{"formula": "hexagonal O5 Os1 Tl2", "sg": "P6_3/m, No. 176", "case": "temperature: 300", "xc": "ML-r²SCAN", "mean lattice thermal conductivity with one isotope of each element at 300 K by the Boltzmann equation in r2SCAN [W/(m K)]": 0.48}